Surrogate-model predictions

MgO (Fm-3m), one Ti atom in place of a host Mg atom paired with Lu substituting for Mg at nearest-neighbour distance; ML-HSE06 (remark: shallow levels aren't counted); +3/+2 ionization level above the VBM 2.61 eV
4H-SiC, extra N atom between lattice sites adjacent to the Au_C substitutional defect; ML-HSE06 (remark: shallow levels aren't counted); transition level above valence band (+2/+1) 0.38 eV
diamond-cubic Ge (Fd-3m), interstitial Li next to interstitial Mn; ML-HSE06 (remark: shallow levels aren't counted); +1/0 level relative to the VBM 0.67 eV
silicon, complex of an extra Na atom between lattice sites and substitutional Ag on the Si site at nearest-neighbour separation; ML-estimated HSE06 (remark: shallow levels aren't counted); transition level above valence band (0/-1) 0.77 eV
InGaZnO4 (P2/m), nearest-neighbor pair of Y on the Ga site and As in place of one Ga atom, an ordered alloy; ML-predicted HSE06 (remark: shallow levels aren't counted); transition level above valence band (+2/0) 2.7 eV
HfZrO4 (Pc), substitutional tantalum on the zirconium sublattice next to a V_O vacancy, an ordered alloy; ML-HSE06 (remark: shallow levels aren't counted); transition level above valence band (-2/-3) 5.18 eV
zinc-blende InP (F-43m), V_P vacancy paired with a beryllium atom at an interstitial site; ML-estimated HSE06 (remark: shallow levels aren't counted); E(+3/+1) − E_VBM 0.32 eV
wurtzite AlN (P6$_{3}$mc, No. 186), defect pair of interstitial vanadium and a germanium dopant on an aluminum site; surrogate HSE06 (remark: shallow levels aren't counted); (−/2−) double acceptor level above the valence band 5.54 eV
α-quartz SiO2 (P3221), complex of As replacing an O atom and Li substituting for Si; ML-estimated HSE06 (remark: shallow levels aren't counted); transition level above valence band (+2/+1) 1.81 eV
bulk 2H-MoS2, Ge on Mo's site next to Zr on Mo's site; ML-predicted HSE06 (remark: shallow levels aren't counted); E(-2/-3) − E_VBM 1.02 eV
h-BN (P63/mmc), calcium at a boron site next to a F_i interstitial; surrogate HSE06 (remark: shallow levels aren't counted); ε(+2/+1) referenced to the valence band edge 0.28 eV
wurtzite GaN (P63mc), complex of Mn occupying one Ga site and Fe at a site normally held by Ga at nearest-neighbour separation; ML-predicted HSE06 (remark: shallow levels aren't counted); 0/-1 thermodynamic level (from VBM) 1.59 eV
C (Fd-3m), nearest-neighbor pair of a K_i interstitial and an iron interstitial; ML-predicted HSE06 (remark: shallow levels aren't counted); position of the +2/+1 level above the VBM 2.47 eV
rhombohedral AlLaO3, pair made of a substitutional Ga impurity at the La site and an interstitial vanadium atom; estimated hybrid DFT (HSE06) (remark: shallow levels aren't counted); transition level above valence band (+3/+2) 2.46 eV
ZB GaAs, Se on the As site beside C on the Ga site; ML-HSE06 (remark: shallow levels aren't counted); ε(+2/0) referenced to the valence band edge 0.57 eV
monoclinic ZrO2, hafnium substituting for zirconium beside substitutional boron on the zirconium sublattice; ML-HSE06 (remark: shallow levels aren't counted); +2/+1 level relative to the VBM 0.45 eV
β-Ga2O3, one Ca atom in place of a host Ga atom with a single Be interstitial as its nearest neighbour; estimated HSE06 (remark: shallow levels aren't counted); ε(+2/+1) referenced to the valence band edge 0.18 eV
monoclinic HfO2 (P21/c), Cd on Hf's site next to interstitial H; ML-estimated HSE06 (remark: shallow levels aren't counted); transition level above valence band (-1/-3) 4.65 eV
tungstenite (WS2) (P63/mmc), Ag in place of one W atom next to Be replacing a W atom; surrogate HSE06 (remark: shallow levels aren't counted); transition level above valence band (0/-1) 0.29 eV
zircon, ZrSiO4, missing zirconium atom paired with a Li_i interstitial; ML-estimated HSE06 (remark: shallow levels aren't counted); energy of the +1/-1 transition above the valence band top 1.1 eV
Si2N2O (Cmc21), Ga at a site normally held by Si and a single Cl atom replacing N on neighbouring sites; surrogate HSE06 (remark: shallow levels aren't counted); transition level above valence band (+1/-1) 4.42 eV
cuprite (Cu2O), Fe on Cu's site next to Te on O's site; ML-HSE06 (remark: shallow levels aren't counted); +1/0 charge-state transition energy above the VBM 1.32 eV
bixbyite In2O3, As on In's site next to Cl on O's site; surrogate HSE06 (remark: shallow levels aren't counted); ε(+3/+1) − E_V 1.72 eV
zinc-blende GaP (F-43m), C_i interstitial paired with a Ni_i interstitial; estimated HSE06 (remark: shallow levels aren't counted); 0/-1 level relative to the VBM 1.5 eV